| Crystal | Symmetry | Theory | Bulk modulus [GPa] |
|---|---|---|---|
| hexagonal YbMnO₃ | P6₃cm, no. 185 | ML-r2SCAN+U | 172 |
| RhSbTe | P1 | ML-r2SCAN+rVV10 | 114 |
| Cs₆Rb₂HfSnO₈ | P2₁, no. 4 | ML-DFT-r2SCAN | 28.5 |
| BiAl₃Ge₁₂Se₁₈ | R3̄, no. 148 | ML-r2SCAN+rVV10 | 30.0 |